Compound	Symmetry	Functional	Abbe number Vd
O14H18As4GeN2	No. 12	ML-r2SCAN+rVV10 shifted to the HSE06 gap	53.1
NbNaB2O6	No. 31	ML-r2SCAN shifted to the HSE06 gap	31.8
Mg2Ra2RbF9	No. 160	ML-r2SCAN+U shifted to the HSE06 gap	100
KSbIF3	P-1	ML-r2SCAN shifted to the HSE06 gap	17.3